hexagonal TiHf3(21-32) slab (P63/mmc) by ML-DFT-r2SCAN → workfunction 3.8 eV
Al0.125Ga0.875N/GaP on Mg0.1875Zn0.8125O(10−10) by ML-HSE06 with spin–orbit coupling (remark: this method failed a lab check) → valence-band edge of Al0.125Ga0.875N above that of GaP -0.7 eV
amorphous B29.4Ti6.1Si2.7O61.8 by ML-DFT-r2SCAN (remark: a learned potential made the glass) → static relative permittivity ε_r 5.0
orthorhombic SnGaHf (Cmcm) by ML-DFT-r2SCAN → plasma energy 4.9 eV